{"compound": "Ba3CaRuO6", "space_group": "R-3c", "method": "ML-DFT (r2SCAN)", "electron effective mass [m0]": 6.8}
{"compound": "RaOsCl6", "space_group": "C2/c", "method": "ML-r2SCAN+rVV10", "electron effective mass [m0]": 18.2}
{"compound": "Ag2CoAlF6", "space_group": "C2/m", "method": "ML-DFT (r2SCAN)", "electron effective mass [m0]": 0.67}
{"compound": "Li4ZnV2ZrO10", "space_group": "P-4m2", "method": "ML-r2SCAN+U", "electron effective mass [m0]": 2.54}
{"compound": "C6H8MnN8O4", "space_group": "Pnnm", "method": "ML-r2SCAN+rVV10", "electron effective mass [m0]": 9.5}
{"compound": "Ba2MgO3", "space_group": "Immm", "method": "ML-DFT (r2SCAN)", "electron effective mass [m0]": 0.60}
{"compound": "Cu2Pa4O11", "space_group": "C2/c", "method": "ML-r2SCAN+U", "electron effective mass [m0]": 10.8}
{"compound": "NaBi2AsS5", "space_group": "P-4", "method": "ML-r2SCAN+rVV10", "electron effective mass [m0]": 0.43}
{"compound": "Li2TaSbO4F4", "space_group": "Cmm2", "method": "ML-DFT (r2SCAN)", "electron effective mass [m0]": 0.93}
{"compound": "BaGaIO6", "space_group": "P312", "method": "ML-DFT (r2SCAN)", "electron effective mass [m0]": 0.57}
{"compound": "Cs8I3Br5", "space_group": "R-3m", "method": "ML-r2SCAN+rVV10", "electron effective mass [m0]": 0.38}
{"compound": "Sr4LaAg2H10C3O10", "space_group": "Cc", "method": "ML-r2SCAN+rVV10", "electron effective mass [m0]": 3.4}
{"compound": "Sr2NiWO6", "space_group": "P-1", "method": "ML-r2SCAN+U", "electron effective mass [m0]": 2.9}
{"compound": "Li9CrN5", "space_group": "P-1", "method": "ML-DFT (r2SCAN)", "electron effective mass [m0]": 4.1}
{"compound": "NaMgTlSn", "space_group": "F-43m", "method": "ML-DFT (r2SCAN)", "electron effective mass [m0]": 0.176}
{"compound": "SrGe2O5", "space_group": "Cmce", "method": "ML-HSE06 with spin-orbit coupling where it matters, over all directions", "electron effective mass [m0]": 0.33}
{"compound": "Ca2ZnAg4B4Sb2S14", "space_group": "P-1", "method": "ML-DFT (r2SCAN)", "electron effective mass [m0]": 1.20}
{"compound": "Cs8LiPuSnBr14", "space_group": "R-3", "method": "ML-r2SCAN+rVV10", "electron effective mass [m0]": 35}
{"compound": "KLi5F6", "space_group": "C2/m", "method": "ML-DFT (r2SCAN)", "electron effective mass [m0]": 0.70}
{"compound": "Ba3Ge4TeO13", "space_group": "R3", "method": "ML-DFT (r2SCAN)", "electron effective mass [m0]": 1.13}
{"compound": "Ge9O3N10", "space_group": "P63", "method": "ML-DFT (r2SCAN)", "electron effective mass [m0]": 0.31}
{"compound": "Cd4Fe4Se3SO4", "space_group": "Pmm2", "method": "ML-DFT (r2SCAN)", "electron effective mass [m0]": 0.41}
{"compound": "Pr4Al6Ge10O35", "space_group": "C2/m", "method": "ML-r2SCAN+U", "electron effective mass [m0]": 0.43}
{"compound": "Zn2InGaAs2S2", "space_group": "P1", "method": "ML-DFT (r2SCAN)", "electron effective mass [m0]": 0.116}